Task: estimate the ML-r²SCAN+rVV10 result for a K(110) coating on rock salt-structured TaN(001) (remark: this method failed a lab check).
Answer: work of separation 0.60 J/m²

Q: What does ML-r²SCAN+rVV10 with HSE06 band edges give for As replacing Se (As_{Se}) in GeSe2 (space group Ibam) (remark: further charges may be stable)?
A: The transition level above valence band (+1/0) is 0.60 eV.

Q: What does ML-r²SCAN+rVV10 give for an ordered Cd0.75Zn0.25S(10-10) slab (space group P6_3mc)?
A: The surface energy is 0.56 J/m².

Task: estimate the ML-DFT (r2SCAN) result for the interchange of one Pt atom and one Pd atom in Pd7Pt2 intermetallic (space group P-31m) (charge: 0).
Answer: energy to exchange two nearby atoms 0.03 eV

Task: estimate the ML-HSE06 on a learned potential's paths result for vacancy-mediated P self-diffusion in NbP4 (niobium phosphide) (space group C2/c) (path: the easiest).
Answer: migration barrier 0.60 eV

Q: What does ML-r²SCAN+rVV10 with HSE06 band edges give for Ti(0001) on BaO(001) (rock salt structure)?
A: The electron barrier is -0.13 eV.

Task: estimate the ML-r²SCAN+rVV10 result for La24PdSb7S48 (space group P1).
Answer: bulk modulus 55 GPa

Q: What does ML-r²SCAN and r²SCAN+rVV10 give for ordered In0.25Ga0.75Te (space group P2_1/c)?
A: The static dielectric constant is 10.8.

Q: What does ML-r²SCAN+U and HSE06 give for Cu2Ta2O7 (space group C2/c)?
A: The static dielectric constant is 11.2.

Q: What does ML-DFT (r2SCAN) give for Ti5NbSn3 intermetallic (space group P2_1/m)?
A: The plasma frequency is 1.82 eV.

Q: What does ML-DFT (r2SCAN) give for Zr2Co2Cu intermetallic (space group Immm)?
A: The bulk modulus is 147 GPa.

Q: What does ML-DFT (r2SCAN) give for the (001) surface of AgTbO2 (space group C2/c) (remark: 4f levels left out)?
A: The ionization potential is 4.90 eV.